These calculated values have been blurred a little, so none is exact

{"formula": "baddeleyite (O2Zr)", "case": "complex of a Cl dopant on an O site and a Ta dopant on a Zr site", "xc": "approximate hybrid DFT (HSE06)", "remark": "the host may rearrange around Cl_O(+3)", "association energy (energy cost of separating the pair) for (Cl(O)–Ta(Zr)) (q = +4) from Cl(O) (q = +3) + Ta(Zr) (q = +1) [eV]": -0.47}
{"formula": "hexagonal La2O3", "sg": "P-3m1", "case": "complex of a F dopant on an O site and a La monovacancy", "xc": "approximate hybrid DFT (HSE06)", "remark": "the host may rearrange around F_O–v_La(+1); the host may rearrange around F_O–v_La(0); F_O–v_La can rearrange into a lower defect", "(+/0) CTL above the VBM [eV]": 0.83}
{"formula": "GaN", "sg": "P63mc", "case": "Ru migration by the interstitial mechanism, wurtzite, charge +2", "xc": "approximate hybrid DFT (HSE06)", "remark": "At the highest saddle the closed shell isn't the lowest electronic state; If the spin changes on the way, to 2 unpaired electrons, the barrier in r2SCAN could be as low as 2.25 eV; If the spin changes on the way, to 2 unpaired electrons, the barrier in HSE06 could be as low as 2.46 eV", "barrier to migration along the (0 0 1) plane [eV]": 2.72}
{"formula": "2H-Se2W", "case": "complex of a Re dopant on a W site and a Se monovacancy", "xc": "approximate hybrid DFT (HSE06)", "remark": "the donor level of Re_W is probably too deep", "association energy (energy cost of separating the pair) for (Re(W)–V(Se)) (q = -1) from Re(W) (q = 0) + V(Se) (q = -1) [eV]": 1.05}
{"formula": "zinc blende InP", "sg": "F-43m", "case": "complex of a N dopant on a P site and interstitial H", "xc": "approximate hybrid DFT (HSE06)", "association energy (energy cost of separating the pair) for (N(P)–H(i)) (q = 0) from N(P) (q = 0) + H(i) (q = +1) + e⁻ [eV]": 1.05}
{"formula": "GaInO4Zn", "sg": "P2/m", "case": "complex of a W dopant on an In site and antisite Zn on the Ga sublattice, ordered alloy structure", "xc": "approximate hybrid DFT (HSE06)", "association energy (energy cost of separating the pair) for neutral defects [eV]": 2.88}
{"formula": "zinc blende GaSb", "case": "complex of antisite Ga on the Sb sublattice and antisite Ga on the Sb sublattice", "xc": "approximate hybrid DFT (HSE06)", "remark": "Ga_Sb(0) may not be converged", "association energy (energy cost of separating the pair) for Fermi level at the valence band maximum [eV]": 0.27}
{"formula": "4H-CSi", "case": "Cl dopant on a C site", "xc": "approximate hybrid DFT (HSE06)", "(0/-) CTL above the VBM [eV]": 2.6}
{"formula": "h-BN", "sg": "P63/mmc", "case": "N on B's site", "xc": "approximate hybrid DFT (HSE06)", "remark": "the host may rearrange around N_B(-1)", "(0/-) CTL above the VBM [eV]": 5.15}
{"formula": "α-quartz O2Si", "case": "complex of a Hf dopant on a Si site and interstitial Li", "xc": "approximate hybrid DFT (HSE06)", "remark": "the host may rearrange around Hf_Si–Li_i(-1); the host may rearrange around Li_i(-1)", "association energy (energy cost of separating the pair) for (Hf(Si)–Li(i)) (q = -1) from Hf(Si) (q = 0) + Li(i) (q = -1) [eV]": 0.88}
{"formula": "monoclinic HfO2", "sg": "P2_1/c", "case": "complex of a C dopant on an O site and a Si dopant on a Hf site", "xc": "approximate hybrid DFT (HSE06)", "(4+/3+) CTL above the VBM [eV]": 2.92}
{"formula": "2H-MoS2", "case": "complex of a F dopant on a S site and a S monovacancy", "xc": "approximate hybrid DFT (HSE06)", "remark": "at or just beyond a band edge in HSE06", "(-/2-) CTL above the VBM [eV]": 1.54}
{"formula": "ordered Hf0.5Zr0.5O2", "sg": "Pc", "case": "Sc dopant on a Hf site, ordered alloy structure", "xc": "approximate hybrid DFT (HSE06)", "remark": "the host may rearrange around Sc_Hf(+1)", "(+/0) CTL above the VBM [eV]": 0.96}
{"formula": "c-Si", "case": "complex of a substitutional Al impurity and a substitutional B impurity", "xc": "approximate hybrid DFT (HSE06)", "(-/2-) CTL below the CBM [eV]": 0.84}
{"formula": "tetragonal OSn", "sg": "P4/nmm", "case": "migration of the F(O)–V(O) pair, q=+1", "xc": "approximate DFT (r2SCAN)", "barrier to migration along the (0 0 1) plane [eV]": 1.74}
{"formula": "zinc blende GaP", "sg": "F-43m", "case": "complex of a S dopant on a P site and a Ga monovacancy", "xc": "approximate hybrid DFT (HSE06)", "(0/-) CTL above the VBM [eV]": 0.48}
{"formula": "Ge", "sg": "Fd-3m", "case": "Pt migration by the interstitial mechanism, diamond-cubic, charge 0", "xc": "approximate hybrid DFT (HSE06)", "energy barrier for three-dimensional migration [eV]": 0.68}
{"formula": "alpha-Al2O3", "case": "complex of a Hf dopant on an Al site and a Si dopant on an Al site", "xc": "approximate hybrid DFT (HSE06)", "association energy (energy cost of separating the pair) for (Hf(Al)–Si(Al)) (q = 0) from Hf(Al) (q = +1) + Si(Al) (q = -1) [eV]": 2.74}
{"formula": "HfO4Si", "sg": "I4_1/amd", "case": "complex of antisite Si on the Hf sublattice and antisite Si on the Hf sublattice", "xc": "approximate hybrid DFT (HSE06)", "(3+/2+) CTL above the VBM [eV]": 0.9}
{"formula": "zinc blende AsGa", "sg": "F-43m", "case": "complex of a S dopant on an As site and interstitial H", "xc": "approximate hybrid DFT (HSE06)", "(2+/0) CTL above the VBM [eV]": 0.4}
{"formula": "CdTe", "sg": "F-43m", "case": "Be migration by the interstitial mechanism, zinc-blende, charge +2", "xc": "approximate hybrid DFT (HSE06)", "energy barrier for three-dimensional migration [eV]": 0.47}
{"formula": "w-AlN", "case": "complex of a Hf dopant on an Al site and a Ti dopant on an Al site", "xc": "approximate hybrid DFT (HSE06)", "association energy (energy cost of separating the pair) for (Hf(Al)–Ti(Al)) (q = -1) from Hf(Al) (q = 0) + Ti(Al) (q = -1) [eV]": 1.1}
{"formula": "β-N4Si3", "sg": "P6_3/m", "case": "complex of a B dopant on a Si site and a C dopant on a Si site", "xc": "approximate hybrid DFT (HSE06)", "remark": "some electrons of B_Si–C_Si(-4) may be the host's own; B_Si–C_Si(-4) may not be converged", "(3-/4-) CTL below the CBM [eV]": 0.29}
{"formula": "rutile O2Sn", "case": "complex of an In dopant on a Sn site and interstitial H", "xc": "approximate hybrid DFT (HSE06)", "(+/0) CTL above the VBM [eV]": 0.2}